compound	functional	remark	effective work function [eV]
Bi$_{3}$Co gate electrode on a-SiO$_{2}$	ML-r²SCAN	a learned potential made the glass; this method failed a lab check	4.0